Estimates from a network trained on simulations:

Ni(001) on top of B-type pentoxide-structured Nb$_2$O$_5$(110) | ML-r2SCAN+rVV10 with HSE06 band edges | φ$_{Bn}$: 0.97 eV
amorphous indium tin gallium silicon oxide (In$_{0.69}$Sn$_{0.18}$Ga$_{0.07}$Si$_{0.06}$O$_{1.62}$) | ML-r2SCAN+rVV10 (remark: a learned potential made the glass) | Young's modulus: 109 GPa